Surrogate-model predictions

Compound & Symmetry & Case & Theory & Result \\
\hline
4H-SiC & - & Ba_C-S_C complex & surrogate HSE06 & pair binding energy at total charge +2 0.62 eV \\
hexagonal BN & - & K interstitial and As at a site normally held by B side by side & surrogate HSE06 & Fermi-level-dependent binding energy at mid-gap 0.68 eV \\
ZB gallium arsenide & - & complex of beryllium substituting for gallium and vanadium in an interstitial position & surrogate HSE06 hybrid DFT & binding energy (positive if they attract) (Be_Ga(-1) + vanadium_i(+1) → Be_Ga–vanadium_i(0)) 0.54 eV \\
polar orthorhombic HfO2 & - & substitutional Sc on the Hf site and the In-on-Hf substitution side by side & ML-HSE06 & binding energy of the -2 complex -0.14 eV \\
theta-Al2O3 & - & complex of a B atom occupying an Al site and a Ni_i interstitial & ML-predicted HSE06 & binding energy of the pair in charge state 0 0.73 eV \\
β-Ga2O3 & - & 1NN complex of the Be_Ga substitutional defect with one Si atom in place of a host O atom & ML-predicted HSE06 & binding energy of the pair in charge state +3 2.76 eV \\
crystalline InGaZnO4, with Ga and Zn ordered in rows & - & nearest-neighbor pair of a Zn interstitial and Cd on the Ga site & ML-estimated HSE06 & equilibrium binding energy at the valence band's top 0.75 eV \\
bulk 2H-WSe2 & - & C occupying one Se site adjacent to substitutional Mo on the W site & ML-estimated HSE06 & binding energy (positive if they attract) (C_Se(0) + Mo_W(0) → C_Se–Mo_W(0)) -0.05 eV \\
monoclinic ZrO2 & - & O_i interstitial beside substitutional gallium on the zirconium sublattice & ML-estimated HSE06 & binding energy with the Fermi level at mid-gap 0.19 eV \\
tetragonal SrTiO3 & I4/mcm & complex of substitutional Zn on the Sr site and a vacancy left by a missing O atom at nearest-neighbour separation & ML-predicted HSE06 & binding energy at E_F = mid-gap 0.32 eV \\
wurtzite AlN & P63mc & interstitial chlorine next to an extra, interstitial nickel atom & ML-predicted HSE06 & binding energy of the pair in charge state +3 -0.87 eV \\
β-Si3N4 & - & nearest-neighbor pair of Y substituting for Si and O in place of one N atom & ML-HSE06 & complex binding energy for total charge +1 1.26 eV \\
diamond-cubic Ge & Fd-3m & Te_Ge-Be_i complex & ML-predicted HSE06 & binding energy (positive if they attract) (Te_Ge(+2) + Be_i(0) → Te_Ge–Be_i(+2)) 0.56 eV \\
rock-salt MgO & - & complex of one Cu atom in an interstitial position and an interstitial Cu atom at nearest-neighbour separation & ML-estimated HSE06 & complex binding energy with E_F at the conduction band's bottom 0.42 eV \\
2H-WS2 & - & complex of carbon in place of one sulfur atom and carbon on the sulfur site & ML-estimated HSE06 & binding energy (positive if they attract) (C_S(-1) + C_S(0) → C_S–C_S(-1)) 0.92 eV \\
bixbyite In2O3 & - & Re_In substitution beside a Ga atom occupying an In site & estimated HSE06 & binding energy (positive if they attract) (between neutral defects) 0.1 eV \\
hexagonal La2O3 & - & Fe interstitial beside substitutional Al on the La sublattice & ML-HSE06 & binding energy (positive if they attract) (Al_La(0) + Fe_i(+1) → Al_La–Fe_i(+1)) 0.63 eV \\
anatase (TiO2) & - & Si in place of one Ti atom paired with Y in place of one Ti atom & ML-predicted HSE06 & binding energy (positive if they attract) (between neutral defects) 0.34 eV \\
wurtzite GaN & P63mc & O_N-Ti_Ga complex & ML-predicted HSE06 & pair binding energy for a Fermi level at the valence band's top -0.59 eV \\
zinc-blende ZnSe & - & nearest-neighbour pair of one Sc atom in place of a host Zn atom and an interstitial O atom & surrogate HSE06 & stabilization energy of the pair in Sc_Zn(+1) + O_i(0) → Sc_Zn–O_i(+1) 0.33 eV \\
bixbyite Sc2O3 & - & first-neighbour pair formed by Ti at a site normally held by Sc and Ge on the Sc sublattice & ML-predicted HSE06 & complex binding energy for total charge -3 0 eV \\
diamond cubic Si & Fd-3m & one Na atom in an interstitial position as a nearest neighbour of the Sb_Si substitutional defect & ML-predicted HSE06 & binding energy of the complex formed via Sb_Si(+1) + Na_i(+1) + 2 e⁻ → Sb_Si–Na_i(0) -0.05 eV \\
bulk 2H-MoS2 & - & nearest-neighbor pair of Si at a Mo site and Nb at a Mo site & ML-estimated HSE06 & complex binding energy with E_F at mid-gap -0.38 eV \\
α-quartz SiO2 & - & Hf substituting for Si beside Ag in place of one Si atom & ML-predicted HSE06 & binding energy (positive if they attract) (between neutral defects) 0.78 eV \\
fluorite CeO2 & - & In_Ce substitutional defect immediately neighbouring Y substituting for Ce & ML-HSE06 & binding energy of the pair in charge state 0 0.89 eV \\
zinc-blende GaP & - & nearest-neighbour configuration of a single O atom replacing P and the Y-on-Ga substitution & ML-predicted HSE06 & binding energy (positive if they attract) (O_P(0) + Y_Ga(0) → O_P–Y_Ga(0)) 1.03 eV \\
quartz-type GeO2 & - & Cd atom occupying a Ge site beside Be in place of one Ge atom & ML-predicted HSE06 & binding energy (positive if they attract) (Be_Ge(0) + Cd_Ge(-1) → Be_Ge–Cd_Ge(-1)) 1.67 eV \\
orthorhombic Si2N2O & - & 1NN complex of substitutional S on the N site with C substituting for N & estimated HSE06 & complex binding energy, C_N(0) + S_N(+1) → C_N–S_N(+1) 0.12 eV \\
zinc-blende AlAs & F-43m & nearest-neighbour pair of a single Na interstitial and Be on the Al sublattice & estimated HSE06 & charge-neutral pair binding energy 2.61 eV \\
zinc-blende SiGe & - & B occupying one Ge site as a nearest neighbour of Mg on the Ge sublattice, an ordered alloy & ML-HSE06 & complex binding energy with E_F at mid-gap -0.38 eV \\
diamond & - & Pd_C-Li_i pair & surrogate HSE06 & stabilization energy of the pair in Pd_C(0) + Li_i(+1) → Pd_C–Li_i(+1) 1.55 eV \\
cubic InP & F-43m & Ga atom occupying a P site paired with N on the P site & surrogate HSE06 & pair binding energy for a Fermi level at mid-gap 0.38 eV \\